Approximate values from a learned model for materials that may not exist (not simulated directly).

## SrPt(SO4)2 in C2/m
ML-DFT-r2SCAN results
εs: 6.6

## potassium cobalt fluoride K3CoF6 in No. 14
ML-r2SCAN+U and HSE06 results
εs: 6.9

## Na3TiNbSi3O12 in No. 9
ML-DFT-HSE06 results
εs: 15.4

## rubidium lutetium niobium oxide RbLu2NbO6 in No. 148
ML-PBE0 results
εs: 12.9

## Be2(BO3)(OH) in No. 109
ML-DFT-r2SCAN results
εs: 4.95

## Cr2GeO4 in Fddd
ML-r2SCAN+U and HSE06 results
εs: 9.7

## CaZnGeO4 in Pnma
ML-r2SCAN+U and HSE06 results
εs: 9.0

## K2NaCrO4 in I-4
ML-r2SCAN+U and HSE06 results
εs: 7.8